Compound & Symmetry & Functional & Shear modulus G [GPa] \\
\hline
LaMg2Cu2 & Amm2 & ML-r2SCAN meta-GGA & 21.5 \\